SrAlCo3SnPt2 [P4/mmm]; ML-DFT (r2SCAN); bulk modulus 103 GPa
CaHfO3/AgTa0.25Sb0.75O3 on Ba0.5Ca0.5SnO3(001); an ML model of a dielectric-dependent hybrid + spin-orbit coupling (remark: this method failed a lab check); hole barrier from the first layer into the second -0.85 eV
amorphous Zn0.54Si0.25Zr0.14Te0.07O1.46; ML-DFT (r2SCAN) (remark: a learned potential made the glass); static dielectric constant 11.9
AgHf2S4 [Fd-3m]; ML-DFT (r2SCAN); bulk modulus 87 GPa
KNb0.5Ta0.5O3/Bi0.5Y0.5ScO3 heterostructure, pseudomorphic on KNbO3(001); an ML model of a dielectric-dependent hybrid + spin-orbit coupling (remark: this method failed a lab check); electron barrier from the first layer into the second 1.76 eV
Pt3Ru gate on a-HfO2; ML-DFT (r2SCAN) (remark: a learned potential made the glass; this method failed a lab check); effective work function 4.97 eV
two-layer Sc2Te2S slab; ML-r2SCAN+rVV10 (remark: this method failed a lab check); work of separation 0.291 J/m²
Hg6Ni5O15 [C2], Mo on O's site; ML-r2SCAN with HSE06 band edges (remark: further charges may be stable); transition level above valence band (+1/0) 1.49 eV
fcc Rh, V in dilute solid solution; ML-DFT (r2SCAN); heat of solution from its element -1.73 eV
Al4Ga2O9 [#15]; ML-hybrid DFT (HSE06); predicted band gap 5.80 eV
C12H12CaN2O8 [#14]; ML-hybrid DFT (HSE06); predicted band gap 3.89 eV
amorphous Zr0.58Ti0.38Hf0.04O2; ML-r2SCAN+rVV10 (remark: a learned potential made the glass); Young's modulus 135 GPa